Surrogate-model predictions

Q: What does ML-predicted HSE06 give for the La_Al-Te_O complex in α-Al2O3?
A: The neutral binding energy is 0.57 eV.